A fitted model's guesses for known or invented materials:

With ML-r2SCAN+rVV10, we obtain for CdSrK2Cl6 [R-3] a hole density-of-states effective mass of 10.8 m_0.

With ML-r²SCAN, we obtain for Nb5Li2K3O15 [P4bm] a hole density-of-states effective mass of 6.1 m_0.

Calculations on Mg30MnBiO32 [P4/mmm] with ML-r2SCAN+U yield a hole density-of-states effective mass of 6.1 m_0.

With ML-r²SCAN, we obtain for Cs3Ge3Se4S [C2/m] a hole density-of-states effective mass of 3.78 m_0.